formula  space group  theory  spin polarisation of current [%]
Zr6CoZn2  P-62m  ML-r²SCAN  8
VNi$_{4}$Fe$_{10}$Si$_{5}$  R$\bar{3}$m  ML-r²SCAN  52
V$_{3}$FePt$_{8}$O$_{4}$  Pmc2$_{1}$  ML-r²SCAN  -3
K5V3F12  P-62m  ML-r2SCAN+U+rVV10  100